# Approximate values from a learned model for possibly hypothetical materials

Crystal; Functional; Remark; Predicted Eg (Tauc) [eV]
a-Si0.87Sr0.13O0.63N0.83; ML-r2SCAN with HSE06's shift; "a learned potential made the glass; this method failed a lab check"; 4.90
amorphous Si74Sr14Mg12 oxide; ML-r2SCAN with HSE06's shift; "a learned potential made the glass; this method failed a lab check"; 6.57
a-SiO2-B2O3-K2O (20.3 mol% B2O3 and 19.6 mol% K2O, balance SiO2); ML-r2SCAN with HSE06's shift; "a learned potential made the glass; this method failed a lab check"; 6.56
a-HfO2-La2O3-ZrO2-SiO2 (15.6 mol% La2O3, 13.9 mol% ZrO2 and 8.1 mol% SiO2, balance HfO2); ML-r2SCAN with HSE06's shift; "a learned potential made the glass; this method failed a lab check"; 5.47
amorphous HfO2/Bi2O3/La2O3-doped SnO2 (9.8 mol% HfO2, 7.1 mol% Bi2O3 and 2.2 mol% La2O3); ML-r2SCAN with HSE06's shift; "a learned potential made the glass; this method failed a lab check"; 2.89
amorphous Bi2O3-doped GeO2 (9.9 mol% Bi2O3); ML-r2SCAN with HSE06's shift; "a learned potential made the glass; this method failed a lab check"; 4.61
amorphous Sn52Ta48 oxynitride with 50% N; ML-r2SCAN with HSE06's shift; "a learned potential made the glass; this method failed a lab check"; 2.69
amorphous Zr47Bi29Zn14Hf10 oxide; ML-r2SCAN with HSE06's shift; "a learned potential made the glass; this method failed a lab check"; 3.86
a-TiO2-La2O3-HfO2 (16.9 mol% HfO2 and 13 mol% La2O3, balance TiO2); ML-r2SCAN with HSE06's shift; "a learned potential made the glass; this method failed a lab check"; 4.27
a-HfO2-Al2O3-SiO2-MgO (22 mol% Al2O3, 22 mol% SiO2 and 12.2 mol% MgO, balance HfO2); ML-r2SCAN with HSE06's shift; "a learned potential made the glass; this method failed a lab check"; 5.90
a-Se67Ge21Te12; ML-r2SCAN with HSE06's shift; "a learned potential made the glass; this method failed a lab check"; 1.47
a-ZrO2-La2O3-SiO2 (21.6 mol% SiO2 and 19.8 mol% La2O3, balance ZrO2); ML-r2SCAN with HSE06's shift; "a learned potential made the glass; this method failed a lab check"; 5.38
a-Al2O3-Sc2O3-Lu2O3 (29 mol% Sc2O3 and 19 mol% Lu2O3, balance Al2O3); ML-r2SCAN with HSE06's shift; "a learned potential made the glass; this method failed a lab check"; 5.75
a-P0.2Te0.8; ML-r2SCAN with HSE06's shift; "a learned potential made the glass; this method failed a lab check"; 0.52
amorphous Si92Zr8 oxynitride with 50% N; ML-r2SCAN with HSE06's shift; "a learned potential made the glass; this method failed a lab check"; 3.91
amorphous Te66Bi25Ti5Si4 oxide; ML-r2SCAN with HSE06's shift; "a learned potential made the glass; this method failed a lab check"; 3.61
Ga51As30Ag19 metallic glass; ML-r2SCAN with HSE06's shift; "a learned potential made the glass; this method failed a lab check"; 0.75
a-ZrO2-TiO2-Nb2O5 (35.1 mol% TiO2 and 6.4 mol% Nb2O5, balance ZrO2); ML-r2SCAN with HSE06's shift; "a learned potential made the glass; this method failed a lab check"; 4.26
amorphous Al47Si31Ba22 oxide; ML-r2SCAN with HSE06's shift; "a learned potential made the glass; this method failed a lab check"; 6.03
a-Te39Ge31As22Ga8; ML-r2SCAN with HSE06's shift; "a learned potential made the glass; this method failed a lab check"; 0.54
a-Si0.76Hf0.24O2; ML-r2SCAN with HSE06's shift; "a learned potential made the glass; this method failed a lab check"; 6.36
amorphous Zr73La27 oxynitride with 70% N; ML-r2SCAN with HSE06's shift; "a learned potential made the glass; this method failed a lab check"; 2.73
a-TiO2-Bi2O3-Al2O3 (19.5 mol% Bi2O3 and 14.8 mol% Al2O3, balance TiO2); ML-r2SCAN with HSE06's shift; "a learned potential made the glass; this method failed a lab check"; 3.81
a-SrO-Li2O-ZrO2 (14.9 mol% ZrO2 and 14.3 mol% Li2O, balance SrO); ML-r2SCAN with HSE06's shift; "a learned potential made the glass; this method failed a lab check"; 4.35